Estimated by a model fitted to DFT

We ran surrogate r2SCAN on In interstitial with charge +3 in SnO (P4/nmm) (tetragonal) and found that its energy barrier for diffusion (excluding formation) is 0.75 eV.
We ran estimated HSE06 on the first-neighbour pair formed by the Ag-on-Hf substitution and an extra Hf atom between lattice sites in m-HfO2 and found that its complex binding energy for total charge -1 is 2.68 eV.